Estimated by a model fitted to DFT

ML-estimated r²SCAN+rVV10 gives fluorite-structured NiSi₂ (110) with a Ta (110) overlayer (remark: this method has passed no lab check, and failed one on pairs that react) an interface separation energy of 4.1 J m⁻². ML-estimated r²SCAN+rVV10 gives rock salt-structured LiF (001) with a Pb (001) overlayer (remark: this method failed a lab check: a work of adhesion's change between two substrates) an interface separation energy of 0.2 J m⁻². ML-estimated r²SCAN+rVV10 predicts that a hexagonal Ho (0001)/trigonal Ta₂C (101̄0) stack has a work of separation per unit area of 4.5 J m⁻². ML-estimated r²SCAN+rVV10 gives P21/c LaVO4(001) on P-3m1 Ho2O2Se(0001) a work of separation per unit area of 1.1 J m⁻². ML-estimated r²SCAN+rVV10 gives a cubic ScSb (100)/cubic Nb (110) stack a work of separation per unit area of 2.4 J m⁻². ML-estimated r²SCAN+rVV10 gives an orthorhombic BaCu₂Se₂ (001)/tetragonal LaCuOSe (101) stack a work of separation per unit area of 1.6 J m⁻². ML-estimated r²SCAN+rVV10 gives a rhombohedral MoS₂ (0001)/cubic K₂PdCl₆ (100) stack a work of separation per unit area of 0.2 J m⁻². ML-estimated r²SCAN+rVV10 predicts that I-42d CuGaSe2(110) on I4/mmm Sr2ZnN2(001) has a work of separation per unit area of 0.5 J m⁻². ML-estimated r²SCAN+rVV10 predicts that a hexagonal Ti₂AlN (0001)/orthorhombic TiSi (110) stack has a work of separation per unit area of 3.9 J m⁻². ML-estimated r²SCAN+rVV10 predicts that a rhombohedral Al₂O₃ (011̄2)/tetragonal PtS (112) stack has a work of separation per unit area of 1 J m⁻². ML-estimated r²SCAN+rVV10 predicts that Pm-3n Mo3Si(110) on Pbam Pb3O4(100) (remark: this method failed a lab check: work of separation) has a work of separation per unit area of 3.2 J m⁻². ML-estimated r²SCAN+rVV10 predicts that Pm-3m MgPd(111) on Immm Ti3B4(001) has a work of separation per unit area of 3 J m⁻². ML-estimated r²SCAN+rVV10 predicts that Fm-3m LiI(100) on Fddd Sc2Te3(001) has a work of separation per unit area of 0.3 J m⁻². ML-estimated r²SCAN+rVV10 predicts that C40-structured TaSi₂ (101̄1) with a Be (0001) overlayer (remark: this method has passed no lab check, and failed one on pairs that react) has an interface separation energy of 3.1 J m⁻². ML-estimated r²SCAN+rVV10 predicts that a cubic Fe₃Al (111)/hexagonal Ti₃SiC₂ (0001) stack has a work of separation per unit area of 4.8 J m⁻². ML-estimated r²SCAN+rVV10 gives a cubic Cs₂PtCl₆ (111)/orthorhombic Ag₃PS₄ (100) stack a work of separation per unit area of 0.3 J m⁻². ML-estimated r²SCAN+rVV10 predicts that a cubic SrMg (110)/trigonal CaMg₂N₂ (101̄1) stack (remark: this method failed a lab check: work of separation) has a work of separation per unit area of 0.8 J m⁻². ML-estimated r²SCAN+rVV10 predicts that a hexagonal Sm (0001)/cubic YAg (110) stack has a work of separation per unit area of 2.1 J m⁻². ML-estimated r²SCAN+rVV10 predicts that Ta(110) on BaWO4(101) (scheelite structure) (remark: this method failed a lab check: a work of adhesion's change between two substrates) has an interface separation energy of 0.9 J m⁻². ML-estimated r²SCAN+rVV10 predicts that a hexagonal Co (101̄0)/tetragonal ThOTe (001) stack (remark: this method failed a lab check: work of separation) has a work of separation per unit area of 1.3 J m⁻². ML-estimated r²SCAN+rVV10 gives a hexagonal Tc (101̄1)/tetragonal CrO₂ (100) stack a work of separation per unit area of 2.8 J m⁻². ML-estimated r²SCAN+rVV10 predicts that Pm-3n V3Ge(111) on Pm-3m TbZn(111) has a work of separation per unit area of 3.3 J m⁻². ML-estimated r²SCAN+rVV10 gives a tetragonal Ti₅Si₄ (100)/cubic BAs (111)A stack (remark: this method failed a lab check: work of separation) a work of separation per unit area of 2.6 J m⁻². ML-estimated r²SCAN+rVV10 gives a hexagonal RhTe (101̄0)/cubic Y₂C₃ (110) stack a work of separation per unit area of 2.2 J m⁻².